Machine-learning estimates, not calculations

Task: estimate the ML-estimated hybrid DFT (HSE06) result for Cd on Ga's site next to interstitial Cr in wurtzite GaN [P63mc] (remark: shallow levels aren't counted).
Answer: transition level above valence band (+1/0) 2.23 eV

Q: What does ML-hybrid DFT (HSE06) give for a chromium–boron defect pair (Cr_i–B_Be) in alpha-BeO (remark: shallow levels aren't counted)?
A: The transition level above valence band (+4/+3) is 1.22 eV.

Q: What does surrogate hybrid DFT (HSE06) give for a tantalum–carbon defect pair (Ta_Ga–C_O) in beta-Ga2O3 (remark: shallow levels aren't counted)?
A: The transition level above valence band (+6/+2) is 1.67 eV.

Q: What does ML-predicted DFT (r2SCAN) give for migration of the Mo_Cd–V_Cd pair in CdTe (doubly negative)?
A: The migration barrier is 1.55 eV.

Task: estimate the surrogate DFT (r2SCAN) result for interstitial vanadium diffusion in 3C-SiC (singly positive).
Answer: migration barrier 2.76 eV

Q: What does surrogate hybrid DFT (HSE06) give for a nitrogen–gallium defect pair (N_O–Ga_Al) in rhombohedral LaAlO3 [R-3c]?
A: The binding energy (positive if they attract) (Fermi level at the conduction band's bottom) is 0.11 eV.

Q: What does estimated hybrid DFT (HSE06) give for a gallium–fluorine defect pair (Ga_N–F_O) in sinoite (Si2N2O)?
A: The binding energy (positive if they attract) (F_O(-1) + Ga_N(0) → F_O–Ga_N(-1)) is 1.46 eV.

Task: estimate the surrogate hybrid DFT (HSE06) result for a lithium–hafnium defect pair (Li_Ce–Hf_Ce) in fluorite CeO2.
Answer: binding energy (positive if they attract) (between neutral defects) 0.53 eV

Q: What does ML-predicted hybrid DFT (HSE06) give for a lutetium–arsenic defect pair (Lu_Hf–As_O) in ferroelectric orthorhombic HfO2 (remark: shallow levels aren't counted)?
A: The transition level above valence band (+6/+4) is 1.16 eV.

Task: estimate the surrogate hybrid DFT (HSE06) result for F on O's site next to Re on In's site in bixbyite In2O3 [Ia-3].
Answer: binding energy (positive if they attract) (F_O(+1) + Re_In(+3) → F_O–Re_In(+4)) -1.14 eV

Task: estimate the estimated hybrid DFT (HSE06) result for a zinc–gold defect pair (Zn_Si–Au_Si) in Si.
Answer: binding energy (positive if they attract) (Fermi level at mid-gap) 1.61 eV

Task: estimate the estimated DFT (r2SCAN) result for He migration by the interstitial mechanism in Ir [Fm-3m] (fcc).
Answer: migration barrier 0.26 eV

Task: estimate the estimated hybrid DFT (HSE06) result for a potassium–arsenic defect pair (K_Al–As_N) in AlN (remark: shallow levels aren't counted).
Answer: transition level above valence band (+3/+2) 1.15 eV

Task: estimate the ML-estimated hybrid DFT (HSE06) result for interstitial vanadium diffusion in ZnO (net charge +5).
Answer: migration barrier 1.66 eV

Q: What does surrogate hybrid DFT (HSE06) give for an iron–carbon defect pair (Fe_Si–C_O) in α-quartz SiO2 [P3221]?
A: The binding energy (positive if they attract) (C_O(0) + Fe_Si(0) → C_O–Fe_Si(0)) is 2.6 eV.

Task: estimate the estimated hybrid DFT (HSE06) result for Fe on Si's site next to a vacancy of Ge in zinc-blende SiGe [F-43m] (an ordered alloy).
Answer: binding energy (positive if they attract) (Fermi level at the valence band's top) 1.32 eV